GaVTe2 (Amm2, orthorhombic) | ML-r²SCAN+rVV10 | DOS at the Fermi level: 0.240 per eV per atom
ScCu3O4 (Pm-3n, cubic) | ML-r²SCAN | inverse volume compressibility: 183 GPa
Si52C21H27 glass (mass density 2.415 g cm⁻³) | ML-r²SCAN+rVV10 (remark: a learned potential made the glass; the potential biases the coordination) | mean coordination number: 4.0
Sr3La9In6Si6Ni16 (Pmm2, orthorhombic) | ML-r²SCAN | A^U: 0.37